Predictions of a model fitted to DFT for materials that may not exist.

Calculations on Ta2Nb4O15 (Pbam) with ML-r²SCANh yield a static dielectric constant of 40.1.
With ML-r²SCAN, we obtain for amorphous Si73Y23Ti4 oxide (remark: a learned potential made the glass) a formation energy of -3.12 eV/atom.
With ML-r²SCAN, we obtain for intermetallic Zr₃Nb₂Na (#99) an estimated band gap of 0.00 eV.
Calculations on a (11-20) slab of francium thallium vanadium fluoride FrTlVF₆ (#149) (from the bulk band edges) with ML-HSE06 yield an ionization energy of 5.98 eV.
With an ML model of a dielectric-dependent hybrid + spin-orbit coupling, we obtain for β-Al1.25In0.5Ga0.25O3/β-Al0.5In0.5GaO3 on β-Al1.5Ga0.5O3(010) (remark: this method failed a lab check) an electron barrier from the first layer into the second of -0.52 eV.
With ML-r²SCAN+rVV10, we obtain for amorphous La0.75Ta0.2Zr0.05Ox (remark: a learned potential made the glass) a formation energy of -3.62 eV/atom.
With ML-r²SCAN, we obtain for the (010) surface of Ca2Bi2O2S3 (C2/m) an ionization energy of 4.91 eV.
With ML-r²SCAN, we obtain for the barium arsenide Ba₅As₉ (#43) a formation energy of -1.02 eV per atom.
With ML-r²SCAN, we obtain for In₈Al₂₄SbP₃₁(11-20) (#160) a surface energy of 0.90 J/m².
With ML-r²SCAN, we obtain for HfZrAsP (#12) a plasma frequency of 3.40 eV.
Calculations on intermetallic Y₄Mg₁₀ZrZn₂₁ (#47) with ML-r²SCAN yield a formation energy of -0.24 eV per atom.
Calculations on a trigonal Mg₃Sb₂(0001)/rhombohedral RbYS₂(11-20) heterostructure with ML-r²SCAN+rVV10 with HSE06 band edges yield a valence offset (film less substrate) of 2.56 eV.
With ML-r²SCAN, we obtain for Cu3Sn (P-3m1) a phonon-limited resistivity at 300 K of 7.2 μΩ cm.
Calculations on P63/mmc NiAs(10-10) on I41/a NbO2(100) with ML-r²SCAN+rVV10 with HSE06 band edges (remark: this method failed a lab check) yield an electron barrier of 0.59 eV.
Calculations on BaBSe₃ (#1) with ML-r²SCAN+rVV10 yield a hole mass of 1.12 m_e.
With ML-r²SCAN, we obtain for a (001) slab of rubidium silver tantalum sulfide Rb₂AgTaS₄ (#70) a surface energy of 0.13 J/m².
With ML-r²SCAN, we obtain for a (110) slab of SeO₃ (selenium trioxide) (#15) an ionization energy of 9.45 eV.
Calculations on a single Ge ↔ Zn site swap in BaZn₂Ge₂O₇ (#63) (charge: 0) with ML-r²SCAN yield an energy to exchange two nearby atoms of 1.68 eV.
With ML-r²SCAN, we obtain for Tb3Fe19B10 (C2/m) a formation energy of -0.24 eV per atom.
With ML-r²SCAN, we obtain for Rb₂UOS₃ (#71) a hole mass of 1.23 m_e.
Calculations on Sn₂Mn(BO₃)₂ (#71) with ML-r²SCAN+U (remark: without LO-TO splitting) yield a highest zone-center phonon of 1350 cm⁻¹.
Calculations on HgSb₄Te₈ (#166) with ML-HSE06 yield an estimated band gap of 0.00 eV.
With ML-HSE06 + spin-orbit coupling, we obtain for the interface of In₀.₁₂₅Al₀.₃₇₅Ga₀.₅N with InAlN (In fraction 0.0625), coherently strained to (0001)-oriented In₀.₃₁₂₅Al₀.₆₈₇₅N (remark: this method failed a lab check) a hole barrier from the first layer into the second of 0.33 eV.
Calculations on a (010) slab of cobalt gallium boride Co₂GaB (#15) with ML-r²SCAN yield a work function of 4.66 eV.